Machine-learned estimates follow: all values approximate what the named method would give, and none is a calculation or measurement. Some random noise has been added.

The pair binding energy that ML-HSE06 assigns to the first-neighbour pair formed by an extra S atom between lattice sites and C at a site normally held by Si in SiGe, ordered as zinc blende (the real alloy is random) (remark: all defects neutral) is 0.5 eV.
The ML-HSE06 value of the pair dissociation energy (energy needed to split the neutral pair into isolated neutral defects) for a pair of adjacent defects in Si comprising Al occupying one Si site and a single Ta interstitial is about 1.70 eV.
ML-HSE06 puts the pair dissociation energy (energy needed to split the neutral pair into isolated neutral defects) for a single S atom replacing Ge paired with the Cu-on-Si substitution at nearest-neighbour distance in SiGe at 2.5 eV.
The defect-pair binding energy (all species neutral, positive for attraction) for interstitial Ta as a nearest neighbour of the Be_Si substitutional defect in SiGe, ordered as zinc blende (the real alloy is random), according to ML-HSE06, is about 2.1 eV.
The value we adopt for the ML-HSE06 neutral-interstitial binding energy of the complex formed when one Hf atom in an interstitial position joins the vacancy-dopant cluster As3V in germanium is 2.5 eV.
We consider the Pd interstitial paired with P occupying one Ge site at nearest-neighbour distance in SiGe, ordered as zinc blende (the real alloy is random), for which the ML-HSE06 pair binding energy (neutral charge states, negative if unbound) is about 0.7 eV.
The ML-HSE06 prediction for the complex binding energy (sum of the two neutral formation energies minus that of the neutral pair) of Sr on the Ge sublattice directly beside Na at a site normally held by Ge in SiGe is 2.85 eV.
We report the ML-HSE06 complex binding energy (sum of the two neutral formation energies minus that of the neutral pair) for the 1NN complex of substitutional Cl on the Ge site with Ru on the Ge sublattice in Ge (Fd-3m) as about 1.3 eV.
Evaluating the pair stabilization energy (energy saved by combining two neutral defects into a neutral complex) for germanium with Cd on a host lattice site sitting right next to Cd occupying one Ge site with ML-HSE06 gives about 0.9 eV.
Estimated defect-pair binding energy for Fe occupying one Ge site adjacent to the Bi_Ge substitutional defect in germanium (remark: all defects neutral) (ML-HSE06): 1.3 eV.
